Ti₂Pd₅ZnB₂ (P4/mbm) by ML-r2SCAN => electronic DOS at the Fermi energy 0.566 per eV per atom
ZrNi₂Pd (Pmmn) by ML-r2SCAN => electronic DOS at the Fermi energy 0.433 per eV per atom
Au5Si (Cm) by ML-r2SCAN => electronic DOS at the Fermi energy 0.249 per eV per atom
Sc4Ge5Ni2 (P-6m2) by ML-r2SCAN => electronic DOS at the Fermi energy 0.467 per eV per atom
SrY₄Fe₂₄Ni₄P₁₇ (P4mm) by ML-r2SCAN => electronic DOS at the Fermi energy 0.456 per eV per atom
ZrMo₂ (Fd-3m) by ML-r2SCAN => electronic DOS at the Fermi energy 0.510 per eV per atom
Ca₂SiGe₃ (Cm) by ML-r2SCAN => electronic DOS at the Fermi energy 0.240 per eV per atom
Y₃ErAl₆In₃Ga₂Cu (Cm) by ML-r2SCAN => electronic DOS at the Fermi energy 0.343 per eV per atom